These calculated values have been blurred a little, so none is exact.

Evaluating the electron barrier from the lower sheet into the upper for monolayer WSe2 stacked on monolayer antimonene with approximate r2SCAN+rVV10 with HSE06 band edges gives 0.2 eV.
Evaluating the electron barrier from the lower sheet into the upper for monolayer SnS stacked on monolayer PtTeS (remark: unreliable, as it has next to no gap) with approximate r2SCAN+rVV10 with HSE06 band edges gives about 1.70 eV.
For monolayer MoSe2 stacked on monolayer HfNBr, we find the approximate r2SCAN+rVV10 with HSE06 band edges electron barrier from the lower sheet into the upper to be 0.29 eV.
For monolayer CdI2 stacked on monolayer BiI3, approximate r2SCAN+rVV10 with HSE06 band edges gives the electron barrier from the lower sheet into the upper as 0.97 eV.
Entry for monolayer WTeS stacked on monolayer PtS2: approximate r2SCAN+rVV10 with HSE06 band edges electron barrier from the lower sheet into the upper = 0.2 eV.
According to approximate r2SCAN+rVV10 with HSE06 band edges, the electron barrier from the lower sheet into the upper for monolayer PdS2 stacked on monolayer WSe2 equals -0.61 eV.
For reference, the approximate r2SCAN+rVV10 with HSE06 band edges electron barrier from the lower sheet into the upper for monolayer CaI2 stacked on monolayer WSi2N4 is about 0.7 eV.
The approximate r2SCAN+rVV10 with HSE06 band edges number for the electron barrier from the lower sheet into the upper of monolayer MgI2 stacked on monolayer W0.5Mo0.5Se2 is 1.49 eV.
For reference, the approximate r2SCAN+rVV10 with HSE06 band edges electron barrier from the lower sheet into the upper for monolayer MoSi2N4 stacked on monolayer BiTeI is about 1.60 eV.
For a system consisting of CaFI on In2Se3-oct, the approximate r2SCAN+rVV10 with HSE06 band edges electron barrier from the lower sheet into the upper is 3.66 eV.
In the case of monolayer LaOCl stacked on monolayer BiOBr, the electron barrier from the lower sheet into the upper from approximate r2SCAN+rVV10 with HSE06 band edges is about 2.33 eV.
If approximate r2SCAN+rVV10 with HSE06 band edges is used for ZrS2 on ZrSSe, the resulting electron barrier from the lower sheet into the upper is about 0.19 eV.
Result for monolayer ZrSSe stacked on monolayer PtSe2, approximate r2SCAN+rVV10 with HSE06 band edges level, electron barrier from the lower sheet into the upper: -0.94 eV.
